Mg5ZnN4 [Pmmn] by ML-r2SCAN -> electron band mass 0.214 m0
Y6Lu3Si6Sb4I3O30 [No. 123] by ML-r2SCAN -> electron band mass 0.86 m0
CsCoF5 [No. 15] by ML-r2SCAN+U -> electron band mass 18.8 m0
vanadyl arsenate [No. 62] by ML-r2SCAN -> electron band mass 4.2 m0
Dy2ZnIrO6 [No. 64] by ML-r2SCAN -> electron band mass 7.5 m0
Sn(TeO4)2·2H2O [No. 14] by ML-r2SCAN+rVV10 -> electron band mass 0.47 m0
BaZrGaSb5O17 [No. 38] by ML-r2SCAN -> electron band mass 0.37 m0
Rb2LiVSe4 [Fddd] by ML-r2SCAN+rVV10 -> electron band mass 2.24 m0
BaCa7Ti8Ge8O40 [No. 1] by ML-r2SCAN -> electron band mass 2.27 m0
K3Y3Zn2CdS9 [No. 34] by ML-r2SCAN+rVV10 -> electron band mass 0.62 m0
LiZrSbS4 [No. 74] by ML-r2SCAN -> electron band mass 0.59 m0
YMg2MnH8 [No. 164] by ML-r2SCAN -> electron band mass 0.78 m0